Rough figures, taken from calculations and perturbed at random

beta-Ga2O3 [C2/m], Sn_Ga-H_i pair / approximate HSE06 / binding energy (Fermi level at mid-gap) -0.51 eV
crystalline InGaZnO4, with Ga and Zn ordered in rows, nearest-neighbour pair of Hf occupying one In site and Mg occupying one Zn site / approximate HSE06 / neutral-state association energy 0.26 eV
monoclinic HfO2, complex of barium on the hafnium site and sulfur at an oxygen site / approximate HSE06 (remark: the host may rearrange around Ba_Hf(0)) / charge-conserving binding energy for Ba_Hf(0) + S_O(+2) → Ba_Hf–S_O(+2) 2.89 eV
wurtzite GaN [P63mc], Fe on Ga's site next to Sn on Ga's site / approximate HSE06 / complex binding energy for total charge 0 0.82 eV
h-BN [P63/mmc], O_N-Si_B pair / approximate HSE06 (remark: O_N–Si_B(-2) may not be converged) / binding energy (attraction positive) for O_N(-1) + Si_B(-1) → O_N–Si_B(-2) 1.57 eV
diamond, vacancy on the C sublattice and an extra H atom between lattice sites side by side / approximate HSE06 / E_B (neutral) 6.1 eV
m-ZrO2, Nb on Zr's site next to Sc on Zr's site / approximate HSE06 (remark: the host may rearrange around Sc_Zr(+1)) / binding energy (positive if they attract) (Fermi level at the host's own trapped hole's level) -0.04 eV
zinc-blende SiGe [F-43m], Sb substituting for Si and the P_Si substitutional defect on neighbouring sites, an ordered alloy / approximate HSE06 (remark: P_Si(+1) can rearrange into a lower defect) / binding energy (attraction positive) for P_Si(+1) + Sb_Si(+1) → P_Si–Sb_Si(+2) -0.22 eV
wurtzite AlN, Ge_Al-Zr_Al pair / approximate HSE06 / charge-conserving binding energy for Ge_Al(-1) + Zr_Al(0) → Ge_Al–Zr_Al(-1) 1.28 eV
Hf0.5Zr0.5O2 in hafnia's polar orthorhombic form, with Hf and Zr in alternate (001) planes, Mg on Hf's site next to W on Hf's site / approximate HSE06 / binding energy of the complex formed via Mg_Hf(-2) + W_Hf(+1) → Mg_Hf–W_Hf(-1) 0.68 eV
diamond cubic Si [Fd-3m], C on Si's site next to interstitial Ni / approximate HSE06 / binding energy (positive if they attract) (C_Si(0) + Ni_i(0) → C_Si–Ni_i(0)) 0.28 eV
4H-SiC, B_Si-O_C complex / approximate HSE06 / binding energy of the neutral pair 4.24 eV
α-quartz SiO2 [P3221], complex of C on the O site and Hf on the Si site / approximate HSE06 (remark: C_O–Hf_Si(+3) has rearranged away from the named sites; C_O–Hf_Si(+3) may not be converged; the host may rearrange around C_O–Hf_Si(+3)) / defect-pair binding energy for C_O(+2) + Hf_Si(0) + h⁺ → C_O–Hf_Si(+3) 1.74 eV
cubic Y2O3 [Ia-3], nearest-neighbour pair of one Ca atom in place of a host Y atom and the H_i defect / approximate HSE06 / binding energy of the pair in charge state -2 -0.31 eV
zinc-blende GaAs [F-43m], arsenic at a gallium site next to a Zn_Ga substitution / approximate HSE06 / binding energy associated with As_Ga(+2) + Zn_Ga(-1) → As_Ga–Zn_Ga(+1) 0.96 eV
2H-MoS2 [P63/mmc], substitutional C on the S site immediately neighbouring one F atom in place of a host S atom / approximate HSE06 / association energy for C_S(0) + F_S(0) → C_S–F_S(0) 0.8 eV
In0.5Ga0.5As, with In and Ga in alternate (001) planes (the real alloy is mostly random), complex of Be at a Ga site and an In vacancy / approximate HSE06 (remark: Be_Ga–v_In(0) can rearrange into a lower defect; the host may rearrange around Be_Ga–v_In(0); Be_Ga–v_In can rearrange into a lower defect; v_In can rearrange into a lower defect) / binding energy (positive if they attract) (Be_Ga(-1) + v_In(0) + h⁺ → Be_Ga–v_In(0)) 1.24 eV
cubic In2O3, In monovacancy paired with the Ga_In substitutional defect at nearest-neighbour distance / approximate HSE06 (remark: Ga_In–v_In(+2) can rearrange into a lower defect; the host may rearrange around Ga_In–v_In(+2); v_In(+2) can rearrange into a lower defect; the host may rearrange around v_In(+2)) / stabilization energy of the pair in Ga_In(0) + v_In(+2) → Ga_In–v_In(+2) 0.71 eV
wurtzite ZnO, complex of Cu on the Zn sublattice and Sn at a site normally held by Zn at nearest-neighbour separation / approximate HSE06 / binding energy for Cu_Zn(0) + Sn_Zn(+2) → Cu_Zn–Sn_Zn(+2) 0.24 eV
α-Al2O3 [R-3c], 1NN complex of a single La atom replacing Al with the Si_Al substitutional defect / approximate HSE06 / binding energy (positive if they attract) (La_Al(0) + Si_Al(-1) → La_Al–Si_Al(-1)) 0.88 eV